According to ML-r2SCAN+U, CoCuO3 (R-3) has an AU of 0.109.

According to ML-r2SCAN, La6AcCu2 (C2/m) has an AU of 0.59.

According to ML-r2SCAN+rVV10, MnNbSe4 (P-6m2) has an AU of 4.0.

According to ML-r2SCAN, SnSi2P4 (P63/mmc) has an AU of 1.00.

At the ML-r2SCAN+rVV10 level, CdC12Ba2H10Br2 (P-1) shows an AU of 4.0.

At the ML-r2SCAN level, Zr3PtMg4 (Pmm2) shows an AU of 1.70.

At the ML-r2SCAN level, AgCaO4 (Fmm2) shows an AU of 1.93.

According to ML-r2SCAN, PtSrN2 (P213) has an AU of 1.06.

According to ML-r2SCAN, ScVPt2Sn2 (Pmn21) has an AU of 0.075.

At the ML-r2SCAN+rVV10 level, La6As2Se3S (C2/m) shows an AU of 1.96.

At the ML-r2SCAN level, Ho2SiO5 (P21/c) shows an AU of 0.78.

According to ML-r2SCAN, InZn2AgSr (Imm2) has an AU of 1.13.

According to ML-r2SCAN+U+rVV10, FeOBr (P3m1) has an AU of 5.5.

According to ML-r2SCAN, Ir4Mg3Si (Pmmm) has an AU of 0.116.

According to ML-r2SCAN, YBOS (Pmmn) has an AU of 1.46.

At the ML-r2SCAN level, CrNb2Ge6 (C222) shows an AU of 0.066.

At the ML-r2SCAN level, Al4CoHo5 (P4/mmm) shows an AU of 1.87.

According to ML-r2SCAN+rVV10, Ba5P2OS (P1) has an AU of 0.77.

According to ML-r2SCAN, Er8Mn4Sb5As5 (P4/mmm) has an AU of 0.39.

According to ML-r2SCAN+rVV10, SnMo2SrAs6 (P1) has an AU of 1.51.

At the ML-r2SCAN level, Cr5Y15Se4S16 (I41/amd) shows an AU of 0.56.

According to ML-r2SCAN+U, Co5Ca6O15 (C2) has an AU of 0.50.

According to ML-r2SCAN, Sn2CaCuLa (P4/nmm) has an AU of 0.258.

At the ML-r2SCAN level, Pd4Ag5V2Zr (P63/mmc) shows an AU of 0.39.

According to ML-r2SCAN+rVV10, NH7F4 (R3c) has an AU of 1.01.

According to ML-r2SCAN, BiGa16YbBa6 (P4122) has an AU of 0.137.

At the ML-r2SCAN+rVV10 level, ZrNiSe5 (Cmcm) shows an AU of 7.0.

At the ML-r2SCAN+U level, Ti2MgO5 (C2/c) shows an AU of 0.283.

According to ML-r2SCAN+rVV10, WBa2 (I4/mmm) has an AU of 2.72.

According to ML-r2SCAN, RuHf3Se6 (R-3) has an AU of 0.268.

According to ML-r2SCAN, In2PdSc8 (C2/m) has an AU of 1.02.

At the ML-r2SCAN level, InAlBa2Sb2P (C2/m) shows an AU of 1.03.